Surrogate-model predictions:

a CuIn$_2$Si$_2$N$_5$(10$\bar{1}$) slab [C2] (from the bulk band edges) was studied in ML-r2SCAN, where its IP equals 4.7 eV. The (102) surface of CuSiO3 [Pmma] (from the bulk band edges) was studied in ML-HSE06, where its IP equals 8.0 eV. The (111) surface of PdGa2O5 [Pnnm] (from the bulk band edges) was studied in ML-r2SCAN, where its IP equals 7.0 eV. Within ML-r2SCAN, a La$_2$OsH$_6$(331) slab [Fm$\bar{3}$m] (from the bulk band edges) is found to have an IP of 3.4 eV. a W$_2$Si$_3$O$_{12}$(11$\bar{2}$3) slab [R$\bar{3}$c] (from the bulk band edges) was studied in ML-HSE06, where its IP equals 9.6 eV. Within ML-r²SCAN+rVV10, the (11-20) surface of Al4Se3S [P63mc] (from the bulk band edges) is found to have an IP of 5.5 eV. Within ML-HSE06, an InAsS$_3$(012) slab [Pnma] (from the bulk band edges) is found to have an IP of 6.3 eV. The (100) surface of YCoF7 [P21/c] (from the bulk band edges) was studied in ML-HSE06, where its IP equals 11.1 eV. Within ML-r²SCAN+rVV10, a BeGaS$_2$(110) slab [I$\bar{4}$2d] (from the bulk band edges) is found to have an IP of 5.6 eV. The (103) surface of RbNa2BN2 [I4/mmm] (from the bulk band edges) was studied in ML-HSE06, where its IP equals 2.6 eV. Within ML-HSE06, a Gd$_2$OS$_2$(001) slab [Pnma] (from the bulk band edges) is found to have an IP of 6.8 eV. Within ML-r2SCAN, an AcTaO$_4$(010) slab [Cmc2$_1$] (from the bulk band edges) is found to have an IP of 6.6 eV. a Mg$_2$CSiO$_6$(100) slab [I4/m] (from the bulk band edges) was studied in ML-r2SCAN, where its IP equals 7.7 eV. a Mg$_2$Tl$_2$Si$_9$As$_{14}$(112) slab [I$\bar{4}$2m] (from the bulk band edges) was studied in ML-r2SCAN, where its IP equals 5.0 eV. Within ML-r2SCAN, a Ca$_3$CZr$_2$N$_6$(100) slab [C2/m] (from the bulk band edges) is found to have an IP of 3.5 eV. an antimony sulfate(0001) slab [R$\bar{3}$] (from the bulk band edges) was studied in ML-HSE06, where its IP equals 8.0 eV. The (010) surface of Cu3TaSe2S2 [Pmn21] (from the bulk band edges) was studied in ML-r²SCAN+rVV10, where its IP equals 5.2 eV. Within ML-HSE06, an AgHg$_2$AuSiSeS$_4$(10$\bar{1}$) slab [P2$_1$] (from the bulk band edges) is found to have an IP of 6.3 eV. Within ML-HSE06, a C$_9$H$_{19}$O$_5$P(001) slab [P$\bar{1}$] (from the bulk band edges) is found to have an IP of 6.4 eV. a FrAu(SO$_4$)$_2$(10$\bar{2}$) slab [P$\bar{1}$] (from the bulk band edges) was studied in ML-HSE06, where its IP equals 8.6 eV. a K$_3$DyAs$_2$O$_8$(021) slab [Cmc2$_1$] (from the bulk band edges) was studied in ML-r²SCAN+rVV10 (remark: 4f levels left out), where its IP equals 5.7 eV. a Tl$_2$Ni$_3$F$_8$(01$\bar{1}$2) slab [R$\bar{3}$m] (from the bulk band edges) was studied in ML-HSE06, where its IP equals 6.7 eV. a Mg$_2$Sb$_2$O$_7$(001) slab [P$\bar{1}$] (from the bulk band edges) was studied in ML-HSE06, where its IP equals 8.7 eV. Within ML-r²SCAN+rVV10, an AgIn$_2$AsS$_2$(001) slab [I$\bar{4}$m2] (from the bulk band edges) is found to have an IP of 5.3 eV.